Estimates for ideal, clean interfaces

Formula & Method & Ideal work of separation [J m-2] \\
\hline
P-6m2 MoP(10-11) on Pmmn Cu3Sn(001) & ML-predicted r²SCAN+rVV10 & 2.57 \\